Output of a DFT surrogate for known or invented materials (not simulated directly):

When the (10-13) face of YAgSn (space group P6_3mc) is calculated with an ML model of the study of adsorption in HSE06 (starting from r2SCAN's structures), the E_ads of CO (HSE06) is -1.35 eV.
When amorphous TeO2/Ta2O5-doped HfO2 (10.7 mol% TeO2 and 7 mol% Ta2O5) is calculated with ML-r2SCAN+rVV10 (remark: a learned potential made the glass), the elastic modulus (E) is 128 GPa.